Q: What does ML-r2SCAN with HSE06 band edges give for palladium deposited on 6H-SiC(000-1) (remark: this method failed a lab check)?
A: The Schottky barrier Φ_n is 0.93 eV.

Task: estimate the ML-r2SCAN with HSE06 band edges result for MgAg deposited on silicon(111), with interfacial S (remark: this method failed a lab check).
Answer: Schottky barrier Φ_n 0.53 eV

Q: What does ML-r2SCAN with HSE06 band edges give for Lu5Si3 deposited on silicon(110) (remark: this method failed a lab check)?
A: The Schottky barrier Φ_n is 0.34 eV.

Q: What does ML-r2SCAN with HSE06 band edges give for TaIr deposited on gallium arsenide (001) (remark: this method failed a lab check)?
A: The Schottky barrier Φ_n is 0.56 eV.

Task: estimate the ML-r2SCAN with HSE06 band edges result for VPd3 deposited on AlGaN2(000-1) (remark: this method failed a lab check).
Answer: Schottky barrier Φ_n 2.38 eV

Task: estimate the ML-r2SCAN with HSE06 band edges result for ZrPt3 deposited on gallium nitride (10-10) (remark: this method failed a lab check).
Answer: Schottky barrier Φ_n 1.10 eV

Task: estimate the ML-r2SCAN with HSE06 band edges result for LaSe on Ge(110) (remark: this method failed a lab check).
Answer: Schottky barrier Φ_n 0.75 eV

Task: estimate the ML-r2SCAN with HSE06 band edges result for ZrAg deposited on germanium(110) (remark: this method failed a lab check).
Answer: Schottky barrier Φ_n 0.55 eV

Task: estimate the ML-r2SCAN with HSE06 band edges result for potassium deposited on H-terminated diamond(111) (remark: this method failed a lab check).
Answer: Schottky barrier Φ_n 3.64 eV

Q: What does ML-r2SCAN with HSE06 band edges give for ZrNi3 deposited on 4H-SiC(000-1) (remark: this method failed a lab check)?
A: The Schottky barrier Φ_n is 1.34 eV.

Q: What does ML-r2SCAN with HSE06 band edges give for rhodium monoarsenide deposited on c-BN(110) (remark: this method failed a lab check)?
A: The Schottky barrier Φ_n is 2.95 eV.

Task: estimate the ML-r2SCAN with HSE06 band edges result for IrSn on O-terminated diamond(001) (remark: this method failed a lab check).
Answer: Schottky barrier Φ_n 3.18 eV

Task: estimate the ML-r2SCAN with HSE06 band edges result for Ni3Ga deposited on germanium(111) (remark: this method failed a lab check).
Answer: Schottky barrier Φ_n 0.63 eV

Task: estimate the ML-r2SCAN with HSE06 band edges result for diiridium phosphide deposited on boron arsenide (001) (remark: this method failed a lab check).
Answer: Schottky barrier Φ_n 1.27 eV

Q: What does ML-r2SCAN with HSE06 band edges give for Pt2Ge on β-Ga2O3(010) (remark: this method failed a lab check)?
A: The Schottky barrier Φ_n is 1.00 eV.

Q: What does ML-r2SCAN with HSE06 band edges give for titanium aluminide deposited on gallium antimonide (001) (remark: this method failed a lab check)?
A: The Schottky barrier Φ_n is 0.35 eV.